Ba4PtZr3O12 in P-1, no. 2 | ML-HSE06 | electronic permittivity 4.6
K14Sr2O9 in P-3, no. 147, antisite K on the Sr sublattice | ML-HSE06 (remark: further charges may be stable) | transition level above valence band (0/-1) 0.8 eV
Ce3N4 (110) in I-43d, no. 220, from the bulk band edges | ML-r2SCAN | ionization energy 3.7 eV
LiMg7Bi4P in P21/m, no. 11 | ML-HSE06 | electronic permittivity 12